Learned estimates of DFT results for real and hypothetical materials (not calculations).

* (331) cubic HfTiO4 surface (space group Fm-3m), from the bulk band edges: ML-HSE06 E_vac − E_VBM 7.93 eV
* orthorhombic VO(AsO4) (space group Pnma), (101) slab, from the bulk band edges: ML-HSE06 E_vac − E_VBM 9.34 eV
* (001) monoclinic CuTa2O6 surface (space group P21/c), from the bulk band edges: ML-r²SCAN+U E_vac − E_VBM 7.68 eV
* (112) monoclinic NaY3O8 surface (space group C2/m), from the bulk band edges: ML-HSE06 E_vac − E_VBM 6.26 eV